Formula & Space group & System & Functional & Remark & Result \\
\hline
Zn2GeS3 & Imm2 & Zn and Ge on each other's sites, charge: 0 & ML-r²SCAN & - & total energy change on exchanging the positions of two nearby atoms 0.2 eV \\
HgK3F7 & Cm & - & ML-r²SCAN & - & formation enthalpy -2.1 eV atom⁻¹ \\
ZnPtTiTa & F-43m & - & ML-r²SCAN & - & modulus of rigidity (G) 49 GPa \\
Ba2Si5N8 & Pmn2_1 & Si-site Co & ML-HSE & further charges may be stable & trap level E_t − E_v (+/0) 0.3 eV \\
Y3Sb2Te & I4/mmm & - & ML-r²SCAN & - & predicted energy band gap 0.0 eV \\
amorphous Hf52Si44Pr4 oxynitride with 6% N & - & - & ML-HSE & a learned potential made the glass & predicted band gap including tail states 4.8 eV \\
Al2MgLa2 & P4/mbm & - & ML-r²SCAN & - & compression modulus 48 GPa \\
CaSnO3 & R-3 & Li on Ca's site, in the growth that favours it most & ML-r2SCAN with HSE06 band edges & further charges may be stable & defect formation energy at mid-gap 0.8 eV \\
GaSi4Ag6O4 & Imm2 & - & ML-r2SCAN+rVV10 & - & predicted energy band gap 0.0 eV \\
Ba2Te2Br5 & P-1 & - & ML-HSE & - & high-frequency dielectric constant ε_∞ 4.8 \\
Co17Sc2 & R-3m & - & ML-r²SCAN & - & Drude plasma energy ħΩ_p 3.8 eV \\
ZnIrNbMg & F-43m & - & ML-r²SCAN & - & effective mass of electrons 0.5 m_0 \\
IrPTe(100) slab & P2_1/c & - & ML-r²SCAN & - & IP 5.2 eV \\
Sn2O2Br & I4/mmm & - & ML-r²SCAN & - & orientation-averaged linear expansion coefficient α(300 K) 18 ×10⁻⁶ K⁻¹ \\
AuInPt2Hf2 & I-42d & - & ML-HSE & - & predicted energy band gap 1.0 eV \\
niobium-iron-cobalt glass (41 at.% Nb, 37 at.% Fe and 22 at.% Co) & - & - & ML-r²SCAN & a learned potential made the glass; the modulus is about 15% above a fully relaxed glass's & elastic modulus 133 GPa \\